{"compound": "Ti4ZnO2", "space_group": "Cmcm", "method": "ML-r²SCAN", "compression modulus [GPa]": 180}
{"compound": "Bi3Al5O12", "space_group": "Ia-3d", "method": "ML-r²SCAN", "compression modulus [GPa]": 176}
{"compound": "Be3In2O4", "space_group": "Cmm2", "method": "ML-r²SCAN", "compression modulus [GPa]": 92}
{"compound": "Fe8Rh2Ga", "space_group": "C2/m", "method": "ML-r²SCAN", "compression modulus [GPa]": 180}